Learned estimates of DFT results for known or invented materials (not calculations).

Task: estimate the ML-HSE06 result for NaY2AgS4 [Imma].
Answer: high-frequency relative permittivity 5.49

Task: estimate the ML-r2SCAN result for a neutral Al monovacancy (V_Al) in AlMg5Pd6 [Immm, orthorhombic] (μ_Al at the Al-rich limit).
Answer: ΔEf 2.48 eV

Task: estimate the ML-r2SCAN with HSE06 band edges result for chromium monoboride on a β-Ga2O3(001) substrate (remark: this method failed a lab check).
Answer: electron barrier height 0.41 eV

Q: What does ML-r2SCAN give for O5S2Sc2Ti2 [R-3m, rhombohedral]?
A: The valence-band hole effective mass is 0.77 m₀.

Task: estimate the ML-r2SCAN result for Au6Ga2Mg5Sr7 [P6_3mc, hexagonal].
Answer: Drude plasma energy ħΩ_p 2.42 eV

Q: What does ML-r2SCAN give for EuIr4Ga4 [P42/n]?
A: The bulk elastic modulus is 159 GPa.

Task: estimate the ML-RPBE result for the CMo2Zn(010) surface [Cmcm, orthorhombic].
Answer: CO adsorption energy (RPBE) -1.05 eV

Task: estimate the ML-r2SCAN+rVV10 result for Cu(001) on B-ended MoB2(0001) (rhombohedral MoB2 structure) (remark: this method failed a lab check).
Answer: ideal work of separation 3.48 J/m2

Q: What does ML-r2SCAN+rVV10 give for SSc5Se5 [C2/m, monoclinic]?
A: The formation enthalpy is -2.01 eV/atom.

Task: estimate the ML-r2SCAN result for Ba4Fe4O11 [P2_1, monoclinic] (remark: without LO-TO splitting).
Answer: highest-frequency Γ mode without LO–TO splitting 691 1/cm

Task: estimate the ML-HSE06+SOC result for the InxGa1−xAs (x = 0.4375)/magnesium selenide heterojunction (substrate: Zn0.375Cd0.625Se(001)) (remark: this method failed a lab check).
Answer: conduction-band edge of MgSe above that of In0.4375Ga0.5625As 1.05 eV

Task: estimate the ML-r2SCAN+rVV10 result for Cs3P2Rb3S16Zn8 [P-3, trigonal].
Answer: formation enthalpy -1.00 eV/atom

Q: What does ML-r2SCAN, quasi-harmonic to first order give for W2GaTc [P63/mmc]?
A: The r2SCAN-calculated average linear thermal expansivity at T = 300 K is 6.5 ppm/°C.

Task: estimate the ML-r2SCAN result for a neutral O monovacancy (V_O) in C2LaO2 [P4/mbm, tetragonal] (μ_O at the O-rich limit).
Answer: ΔEf 5.03 eV

Q: What does an ML model of a dielectric-dependent hybrid+SOC give for β-AlGaO3/β-AlIn0.5Ga0.5O3 on β-Al0.75Ga1.25O3(001) (remark: this method failed a lab check)?
A: The valence-band edge of β-AlGaO3 above that of β-AlIn0.5Ga0.5O3 is -0.27 eV.

Task: estimate the ML-r2SCAN with HSE06 band edges result for ScRh3 on a gallium nitride (000-1) substrate (remark: this method failed a lab check).
Answer: electron barrier height 0.17 eV